# Learned estimates of DFT results for known or invented materials (not simulated directly)

1. Ti3In on top of a-ZrO2, with 2 O/nm² at the interface: ML-r2SCAN meta-GGA (remark: a learned potential made the glass; this method failed a lab check) effective work function 3.7 eV
2. crystalline Zr3AlN4 on top of a-HfSiO4, with 2 O/nm² at the interface: ML-r2SCAN meta-GGA (remark: a learned potential made the glass; this method failed a lab check) effective work function 3.9 eV
3. Nb3W on top of a-SiO2: ML-r2SCAN meta-GGA (remark: a learned potential made the glass; this method failed a lab check) effective work function 3.9 eV
4. crystalline NbVN2 on amorphous HfO2: ML-r2SCAN meta-GGA (remark: a learned potential made the glass; this method failed a lab check) effective work function 3.8 eV
5. crystalline HfLu on top of a-Al2O3, with 2 O/nm² at the interface: ML-r2SCAN meta-GGA (remark: a learned potential made the glass; this method failed a lab check) effective work function 3.3 eV
6. crystalline Mo3Ir on top of a-Al2O3, with 7 O/nm² at the interface: ML-r2SCAN meta-GGA (remark: a learned potential made the glass; this method failed a lab check) effective work function 5.1 eV
7. Pt3Ga on amorphous Al2O3 with 2 O/nm² between them: ML-r2SCAN meta-GGA (remark: a learned potential made the glass; this method failed a lab check) effective work function 5.5 eV
8. crystalline Cu3Al on top of a-HfO2: ML-r2SCAN meta-GGA (remark: a learned potential made the glass; this method failed a lab check) effective work function 4.0 eV